Estimated by a model fitted to DFT

crystal & space group & case & method & remark & result \\
\hline
InP & - & complex formed by Na replacing In and P on the In site & surrogate hybrid DFT (HSE06) & - & E$_b$ (energy released on pairing) for neutral pair from neutral constituents 2.95 eV \\
HfSiO$_4$ & I4$_1$/amd & complex formed by Fe replacing Si and an interstitial H atom & ML-predicted hybrid DFT (HSE06) & - & E$_b$ (energy released on pairing) for (Fe$_\text{Si}$-H$_\text{i}$)$^{-1}$ formed from Fe$_\text{Si}^{-2}$ + H$_\text{i}^{+1}$ 1.93 eV \\
bixbyite Y$_2$O$_3$ & - & complex formed by Ta replacing Y and Ti replacing Y & ML-hybrid DFT (HSE06) & - & E$_b$ (energy released on pairing) for (Ta$_\text{Y}$-Ti$_\text{Y}$)$^{+2}$ formed from Ta$_\text{Y}^{+2}$ + Ti$_\text{Y}^{0}$ 0.31 eV \\
monoclinic Ga$_2$O$_3$ & - & complex formed by N replacing O and an interstitial N atom & estimated hybrid DFT (HSE06) & shallow levels aren't counted & (0/-2) thermodynamic transition level above the valence band edge 3.58 eV \\
c-In$_2$O$_3$ & - & complex formed by Zn replacing In and an interstitial Ni atom & ML-estimated hybrid DFT (HSE06) & - & E$_b$ (energy released on pairing) for neutral pair from neutral constituents 2.67 eV \\
ZrO2 & P21/c & Ru migration by the interstitial mechanism, monoclinic, charge 0 & surrogate DFT (r2SCAN) & - & migration barrier 2.47 eV \\
SiGe & F-43m & Cu migration by the interstitial mechanism, ordered zinc-blende, charge -1 & ML-hybrid DFT (HSE06) & - & migration barrier 0.68 eV \\
baddeleyite-type HfO$_2$ & - & complex formed by Cu replacing Hf and Sr replacing Hf & surrogate hybrid DFT (HSE06) & - & E$_b$ (energy released on pairing) for Fermi level in the middle of the gap -0.18 eV \\
CdTe & - & Cd-vacancy-assisted migration of Cd-site W, triply negative & estimated hybrid DFT (HSE06) & - & migration barrier 1.57 eV \\
zincblende BN & - & complex formed by Ag replacing B and Ta replacing B & surrogate hybrid DFT (HSE06) & - & E$_b$ (energy released on pairing) for (Ag$_\text{B}$-Ta$_\text{B}$)$^{+2}$ formed from Ag$_\text{B}^{0}$ + Ta$_\text{B}^{+2}$ 0.96 eV \\
Si3N4 & P63/m & Se migration by the vacancy mechanism, β-phase, on N's site, paired with a vacancy of N, charge +2 & ML-predicted DFT (r2SCAN) & - & migration barrier 5.07 eV \\
Cu & - & Cu-vacancy-assisted migration of Cu-site Fe & ML-estimated DFT (r2SCAN) & - & migration barrier 0.8 eV \\
wurtzite ZnO & P63mc & Li on Zn's site next to interstitial Cl & ML-hybrid DFT (HSE06) & - & E$_b$ (energy released on pairing) for Fermi level at the valence band maximum 1.01 eV \\
Si & - & complex formed by a substitutional Ag atom and a substitutional Ge atom & estimated hybrid DFT (HSE06) & - & E$_b$ (energy released on pairing) for (Ag$_\text{Si}$-Ge$_\text{Si}$)$^{-1}$ formed from Ag$_\text{Si}^{-1}$ + Ge$_\text{Si}^{0}$ 0.11 eV \\
anatase (TiO$_2$) & - & complex formed by As replacing Ti and Si replacing O & estimated hybrid DFT (HSE06) & - & E$_b$ (energy released on pairing) for neutral pair from neutral constituents 1.77 eV \\
LaAlO3 & R-3c & Cd migration by the interstitial mechanism, rhombohedral, charge +2 & ML-DFT (r2SCAN) & - & migration barrier 1.18 eV \\